Estimates from a network trained on simulations (not simulated directly)

Calculations on Pd13Ru5 (#123) with ML-DFT (r2SCAN) yield a predicted band-gap energy of 0.00 eV.
Calculations on BaTi2Pd9 (#166) with ML-DFT (r2SCAN) yield a predicted band-gap energy of 0.00 eV.
Calculations on YC3N5 (#8) with ML-r²SCAN+rVV10 yield a predicted band-gap energy of 2.23 eV.
Calculations on Ga3Rh4Ni (R-3m) with ML-DFT (r2SCAN) yield a predicted band-gap energy of 0.00 eV.